ML-DFT-r2SCAN gives the (0001) facet of Ti₄C₃ in R-3m, #166 a surface energy per unit area of 1.8 J m⁻². ML-DFT-r2SCAN predicts that the (001) facet of Fe₁₀Ta₃Hf₂Sc₅ in I4/mmm, #139 has a surface energy per unit area of 2.2 J m⁻². ML-r²SCAN+rVV10 gives the (11-21) facet of Hg₂PbSe₂ in P6₂22, #180 a surface energy per unit area of 0.3 J m⁻². ML-DFT-r2SCAN predicts that the (113) facet of AlMn₆Si in P4/mmm, #123 has a surface energy per unit area of 1.9 J m⁻². ML-DFT-r2SCAN gives the (101) surface of SiGeAsO6 in I-4 a surface energy per unit area of 0.4 J m⁻². ML-DFT-r2SCAN gives the (011) facet of Pt₃Nb in Immm, #71 a surface energy per unit area of 2.3 J m⁻². ML-r²SCAN+rVV10 predicts that the (110) facet of In₄Hg₂P₅Se in Cm, #8 has a surface energy per unit area of 0.7 J m⁻². ML-r²SCAN+rVV10 gives the (103) facet of CuTl₃O₂F₂ in Immm, #71 a surface energy per unit area of 0.4 J m⁻². ML-DFT-r2SCAN gives the (100) facet of InZnON in Pca2₁, #29 a surface energy per unit area of 1.3 J m⁻². ML-DFT-PBEsol gives the (100) facet of SnSrBa in Pnma, #62 a surface energy per unit area of 0.5 J m⁻². ML-r²SCAN+rVV10 predicts that the (0001) surface of MgI2 in R-3m has a surface energy per unit area of 0.1 J m⁻². ML-DFT-r2SCAN predicts that the (101) facet of ScIn₂Pt₈ in P4/mmm, #123 has a surface energy per unit area of 1.8 J m⁻². ML-DFT-r2SCAN predicts that the (02-21) facet of Tl₅Y₉S₂₁ in R3, #146 has a surface energy per unit area of 0.5 J m⁻². ML-DFT-r2SCAN gives the (11-20) facet of Mn₇Ba₉O₂₁ in R-3c, #167 a surface energy per unit area of 0.9 J m⁻². ML-DFT-r2SCAN gives the (20-1) surface of Y2RhGa2 in C2/m a surface energy per unit area of 1.0 J m⁻². ML-r²SCAN+rVV10 predicts that the (001) facet of MoSn₃Hg₄Cu₈Se₁₆ in Cm, #8 has a surface energy per unit area of 0.4 J m⁻². ML-r²SCAN+rVV10 predicts that the (101) facet of Sc₅Te₄Se in C2/m, #12 has a surface energy per unit area of 0.6 J m⁻². ML-DFT-r2SCAN predicts that the (10-10) facet of Ti₅Ge₃O in P6₃/mcm, #193 has a surface energy per unit area of 1.8 J m⁻². ML-DFT-r2SCAN gives the (010) surface of VSbO5 in P212121 a surface energy per unit area of 0.8 J m⁻². ML-DFT-r2SCAN gives the (100) surface of ZnWO4 in C2/c a surface energy per unit area of 0.5 J m⁻². ML-DFT-r2SCAN predicts that the (113) facet of Pt₇Ti₃ in P-4m2, #115 has a surface energy per unit area of 2.0 J m⁻². ML-DFT-r2SCAN gives the (11-20) facet of Bi₃GaO₆ in R-3, #148 a surface energy per unit area of 0.3 J m⁻². ML-DFT-r2SCAN predicts that the (010) facet of Hg₃Be₃As₂Se₃S₆ in Pna2₁, #33 has a surface energy per unit area of 0.3 J m⁻². ML-DFT-r2SCAN predicts that the (201) facet of AuCu₂Y₂ in P4/mbm, #127 has a surface energy per unit area of 1.1 J m⁻². ML-DFT-r2SCAN predicts that the (112) facet of Ga₂Hf₅B₂N in P-4m2, #115 has a surface energy per unit area of 2.2 J m⁻². ML-DFT-r2SCAN predicts that the (10-12) facet of Mg₂Pd in P-3m1, #164 has a surface energy per unit area of 1.1 J m⁻². ML-r²SCAN+rVV10 predicts that the (20-21) facet of SnTi₃C₂ in P6₃/mmc, #194 has a surface energy per unit area of 2.2 J m⁻². ML-DFT-r2SCAN gives the (001) facet of Mo₆W₃NbTa₂ in Immm, #71 a surface energy per unit area of 3.1 J m⁻². ML-r²SCAN+rVV10 predicts that the (211) facet of Cd₂SbBr in I-42d, #122 has a surface energy per unit area of 0.3 J m⁻². ML-r²SCAN+U predicts that the (130) surface of CaTcO3 in Cmcm has a surface energy per unit area of 1.3 J m⁻². ML-DFT-r2SCAN predicts that the (110) facet of Zn₂Al₃Sr₇Ge₁₁ in P-42₁c, #114 has a surface energy per unit area of 0.7 J m⁻². ML-r²SCAN+U gives the (111) facet of AlS in C2/m, #12 a surface energy per unit area of 0.3 J m⁻².